# Predictions of a model fitted to DFT

We ran ML-HSE on amorphous Ti21.1Sr7.5Si7.2O64.2 (remark: a learned potential made the glass) and found that its estimated band gap including tail states is 4.32 eV.
We ran ML-HSE on amorphous As22Sb2Se46Te30 (remark: a learned potential made the glass) and found that its estimated bandgap energy with band tails omitted is 1.65 eV.
When amorphous GaGeAsSeS (atomic ratio Ga:Ge:As:Se:S = 12:32:9:37:10) is calculated with ML-r2SCAN+D3 (remark: a learned potential made the glass), the estimated bandgap energy with band tails omitted is 1.55 eV.
When amorphous La50Si35Y15 oxynitride with 31% N is calculated with ML-r²SCAN (remark: a learned potential made the glass), the estimated band gap including tail states is 3.02 eV.
When amorphous GeSiTe (atomic ratio Ge:Si:Te = 9:33:58) is calculated with ML-HSE (remark: a learned potential made the glass), the estimated bandgap energy with band tails omitted is 1.69 eV.
When amorphous Ta16.9Si10Sc4.4O68.8 is calculated with ML-r²SCAN (remark: a learned potential made the glass), the estimated band gap including tail states is 3.83 eV.
When amorphous Te28Ta4.6O67.4 is calculated with ML-r²SCAN (remark: a learned potential made the glass), the estimated band gap including tail states is 2.39 eV.
When amorphous Sr17.7Ti11.1Ta5Si4.6O61.6 is calculated with ML-r²SCAN (remark: a learned potential made the glass), the estimated band gap including tail states is 3.61 eV.